Rough figures, taken from calculations and perturbed at random

compound; symmetry; system; functional; remark; result
SiC; F-43m; Pd migration by the interstitial mechanism, 3C, charge +1, unpaired electrons: 1; approximate HSE06 hybrid DFT; -; migration energy (Em) for three-dimensional transport 1.32 eV
bulk 2H-tungsten diselenide; No. 194; interstitial hafnium diffusion, +2 charge state, unpaired electrons: 2; approximate HSE06 hybrid DFT; r2SCAN's barrier changed by -0.15 eV from the smaller supercell to the larger, so it may not be converged in the cell's size; energy barrier for migration within the (0 0 1) plane 1.17 eV
monoclinic ZrO2; P21/c; Ca on Zr's site next to N on O's site; approximate HSE06 hybrid DFT; Ca_Zr–N_O(+5) may not be converged; trap level Et − Ev (3+/5+) 0.43 eV
monoclinic hafnium dioxide; No. 14; tantalum incorporated on the hafnium sublattice next to tin incorporated on the hafnium sublattice; approximate HSE06 hybrid DFT; some electrons of Sn_Hf–Ta_Hf(-2) may be the host's own; trap depth Ec − Et (2-/1-) 0.61 eV
hexagonal lanthanum(III) oxide; No. 164; interstitial manganese diffusion, +2 charge state, unpaired electrons: 5; approximate r2SCAN meta-GGA; The lowest form's or the saddle's largest moves, in the smaller cell and then in HSE06, add up to over 0.8 Å, so HSE06's value is less sure; energy barrier for migration within the (0 0 1) plane 0.48 eV
gallium(III) arsenide (GaAs); -; zinc incorporated on the gallium sublattice next to selenium incorporated on the arsenic sublattice; approximate HSE06 hybrid DFT; -; pairing energy ((Se_As–Zn_Ga)[0] formed from Se_As[1+] + Zn_Ga[1-], > 0 is attractive) 0.25 eV
bixbyite In2O3; Ia-3; Zr on In's site next to a vacancy of O; approximate HSE06 hybrid DFT; -; trap level Et − Ev (2+/3+) 2.16 eV
CaF2; Fm-3m; Na on Ca's site next to interstitial F; approximate HSE06 hybrid DFT; the host may rearrange around F_i(+1); pairing energy ((Na_Ca–F_i)[1+] formed from Na_Ca[0] + F_i[1+], > 0 is attractive) 0.4 eV
beta-gallia; -; hydrogen at an interstitial site next to zinc incorporated on the gallium sublattice; approximate HSE06 hybrid DFT; -; pairing energy (EF at the CBM, > 0 is attractive) 1.05 eV
silicon (Si); -; carbon at an interstitial site next to boron on a lattice site; approximate HSE06 hybrid DFT; -; pairing energy ((B_Si–C_i)[1+] formed from B_Si[1-] + C_i[1+] + h⁺, > 0 is attractive) 1.76 eV
gallium(III) nitride (GaN); -; carbon incorporated on the nitrogen sublattice next to arsenic incorporated on the nitrogen sublattice; approximate HSE06 hybrid DFT; -; pairing energy (neutral defects, > 0 is attractive) 1.19 eV
cubic carbon (C); No. 227; interstitial carbon next to germanium on a lattice site; approximate HSE06 hybrid DFT; Ge_C–C_i(-2) may not be converged; pairing energy ((Ge_C–C_i)[2-] formed from Ge_C[0] + C_i[2-], > 0 is attractive) 2.68 eV
α-Al2O3; R-3c; N on O's site next to interstitial H; approximate HSE06 hybrid DFT; -; pairing energy (EF at the CBM, > 0 is attractive) -0.37 eV
alpha-stannous oxide; -; potassium incorporated on the tin sublattice next to potassium incorporated on the tin sublattice; approximate HSE06 hybrid DFT; -; pairing energy (EF at the VBM, > 0 is attractive) 0.23 eV
hexagonal boron nitride; -; silicon incorporated on the boron sublattice next to antisite boron on the nitrogen sublattice; approximate HSE06 hybrid DFT; -; pairing energy ((B_N–Si_B)[1-] formed from B_N[1-] + Si_B[0], > 0 is attractive) 2.43 eV
hafnon (hafnium orthosilicate); -; phosphorus incorporated on the silicon sublattice next to fluorine incorporated on the oxygen sublattice; approximate HSE06 hybrid DFT; -; pairing energy (neutral defects, > 0 is attractive) 4.3 eV
aluminum nitride (AlN); -; zinc incorporated on the aluminum sublattice next to magnesium incorporated on the aluminum sublattice; approximate HSE06 hybrid DFT; -; trap depth Ec − Et (1-/0) 5.43 eV
indium(III) phosphide (InP); -; indium vacancy next to selenium incorporated on the phosphorus sublattice; approximate HSE06 hybrid DFT; Se_P–v_In can rearrange into a lower defect; trap level Et − Ev (2-/1-) 0.52 eV
monoclinic HZO (HfZrO4); No. 7; magnesium incorporated on the hafnium sublattice next to lanthanum incorporated on the hafnium sublattice, alloy with ordered site occupancy; approximate HSE06 hybrid DFT; "the host may rearrange around Mg_Hf(+1); a lower state of Mg_Hf(+1) may be missing"; pairing energy ((La_Hf–Mg_Hf)[0] formed from La_Hf[1-] + Mg_Hf[1+], > 0 is attractive) 1.21 eV
ZnTe; F-43m; Na migration by the interstitial mechanism, zinc-blende, charge +1; approximate HSE06 hybrid DFT; -; migration energy (Em) for three-dimensional transport 1.15 eV
Si3N4; P63/m; Au migration by the interstitial mechanism, β-phase, charge -1; approximate HSE06 hybrid DFT; -; migration barrier height along [0 0 1] 0.32 eV
α-quartz silicon dioxide; No. 154; gallium incorporated on the silicon sublattice next to carbon incorporated on the oxygen sublattice; approximate HSE06 hybrid DFT; "C_O–Ga_Si(-3) may not be converged; C_O–Ga_Si can rearrange into a lower defect"; trap depth Ec − Et (3-/2-) 1.47 eV
cubic yttrium(III) oxide; -; nitrogen incorporated on the oxygen sublattice next to germanium incorporated on the yttrium sublattice; approximate HSE06 hybrid DFT; -; trap level Et − Ev (1+/3+) 1.98 eV
tetragonal zirconium orthosilicate (ZrSiO4); No. 141; phosphorus incorporated on the silicon sublattice next to phosphorus incorporated on the silicon sublattice; approximate HSE06 hybrid DFT; -; pairing energy ((P_Si–P_Si)[2-] formed from P_Si[1-] + P_Si[1-], > 0 is attractive) -0.13 eV
orthorhombic nickel monosilicide; No. 62; vacancy-assisted diffusion of substitutional chromium on nickel sites; approximate r2SCAN meta-GGA; -; migration barrier height along [0 1 0] 1.82 eV
anatase titania; No. 141; interstitial indium diffusion, +3 charge state; approximate HSE06 hybrid DFT; -; migration energy (Em) for three-dimensional transport 1.13 eV
C-type scandium(III) oxide; -; nitrogen incorporated on the oxygen sublattice next to magnesium incorporated on the scandium sublattice; approximate HSE06 hybrid DFT; -; pairing energy ((Mg_Sc–N_O)[0] formed from Mg_Sc[1-] + N_O[1+], > 0 is attractive) 0.59 eV
orthorhombic disilicon dinitride oxide; No. 36; interstitial argon diffusion, neutral; approximate HSE06 hybrid DFT; -; migration barrier height along [0 0 1] 0.36 eV
rutile stannic oxide; No. 136; interstitial antimony diffusion, +5 charge state; approximate r2SCAN meta-GGA; In r2SCAN a form with the displaced host atom further from the guest, or the host further rearranged, lies up to 0.4 eV below the lowest compact form; migration barrier height along [0 0 1] 1.41 eV